Surrogate-model predictions for known or invented materials (not calculations):

[ML-r2SCAN+rVV10] RaSeF in C2/m, at 300 K: lattice thermal conductivity κl in the absence of isotopic disorder = 2.39 W/m-K
[ML-r²SCAN] Ga2Pd in #225, paired Pd-on-Ga and Ga-on-Pd antisites, charge: 0: total energy change on exchanging the positions of two nearby atoms = 1.29 eV